Estimated by a model fitted to DFT

| Formula | Case | Method | Binding energy of the -2 complex [eV] |
|---|---|---|---|
| baddeleyite-type HfO2 | Nb-on-Hf substitution and an interstitial F atom side by side | ML-predicted HSE06 | -0.03 |